Surrogate-model predictions

Task: estimate the ML-estimated r2SCAN+rVV10 result for Li (100) on a TiTe2 (0001) substrate.
Answer: interface separation energy 1.56 J m⁻²

Task: estimate the ML-estimated r2SCAN+rVV10 result for TiB (001) on a LuPd (100) substrate.
Answer: interface separation energy 3.8 J m⁻²